Surrogate-model predictions

surrogate r²SCAN+rVV10 gives a film of tetragonal Sn(100) on hexagonal TaB2(10-11) a work of separation of 1.5 J/m².
surrogate r²SCAN+rVV10 predicts that a film of cubic Ag(100) on cubic ScPd3(100) has a work of separation of 3.27 J/m².
surrogate r²SCAN+rVV10 gives a film of cubic Au(100) on cubic HfMo2(111) a work of separation of 4.24 J/m².
surrogate r²SCAN+rVV10 predicts that a film of hexagonal NbGe2(10-11) on hexagonal ScTe(10-10) has a work of separation of 1 J/m².
surrogate r²SCAN+rVV10 gives La(111) on Al-ended V2AlC(0001) (211 MAX structure) (remark: this method has passed no lab check, and failed one on pairs that react) a work of separation of 2.36 J/m².
surrogate r²SCAN+rVV10 predicts that CoAl(110) on C(110) (diamond structure) (remark: this method failed its lab check) has a work of separation of 4.72 J/m².
surrogate r²SCAN+rVV10 gives a film of cubic HoMg(100) on hexagonal Nb2AlC(0001) a work of separation of 3.24 J/m².
surrogate r²SCAN+rVV10 predicts that a film of tetragonal Nb3Si2(100) on tetragonal CuGaS2(101) (remark: this method failed a lab check: work of separation) has a work of separation of 2.27 J/m².
surrogate r²SCAN+rVV10 predicts that Cmcm TiSi2(010) on R-3m BaTiF6(11-20) (remark: this method failed a lab check: work of separation) has a work of separation of 1.04 J/m².
surrogate r²SCAN+rVV10 predicts that a film of cubic Co(110) on rhombohedral KBrO3(11-20) (remark: this method failed a lab check: work of separation) has a work of separation of 3.07 J/m².
surrogate r²SCAN+rVV10 predicts that a film of hexagonal WSe2(0001) on trigonal MgBe2N2(10-11) has a work of separation of 0.44 J/m².
surrogate r²SCAN+rVV10 predicts that P63/mmc AuSn(10-10) on R-3m PdCoO2(01-15) has a work of separation of 2.11 J/m².
surrogate r²SCAN+rVV10 gives a film of hexagonal Ti3Se4(10-10) on hexagonal Ru7B3(10-10) a work of separation of 2.96 J/m².
surrogate r²SCAN+rVV10 predicts that a film of cubic ScSe(100) on tetragonal FePt(100) has a work of separation of 2.35 J/m².
surrogate r²SCAN+rVV10 gives Pnma Ni2Ge(100) on R-3c NdAlO3(01-12) (remark: this method failed a lab check: work of separation) a work of separation of 1.49 J/m².
surrogate r²SCAN+rVV10 predicts that a film of cubic Y2C3(100) on cubic La(100) has a work of separation of 2.45 J/m².